Surrogate-model predictions for real and hypothetical materials (not first-principles results)

ML-r2SCAN and r2SCAN+rVV10 run on triclinic Mg₂CdHg₃Te₆ (P1̄) finished: total (electronic + ionic) dielectric constant = 14
ML-DFT-r2SCAN run on trigonal Be₂B₇N₇Te₂ (P3) finished: total (electronic + ionic) dielectric constant = 7
ML-r2SCAN and PBEsol+U run on rhombohedral KCuPtS₃ (R3̄) finished: total (electronic + ionic) dielectric constant = 14
ML-r2SCAN0 run on monoclinic CaTa₂O₆ (C2/m) finished: total (electronic + ionic) dielectric constant = 12